Estimates, from a fitted model

Does anyone have the ML-estimated temperature of fusion of Ga13B5 handy?
It's 690 K. Does anyone have the ML-estimated temperature of fusion of AgRb2YF6 handy?
It's 964 K.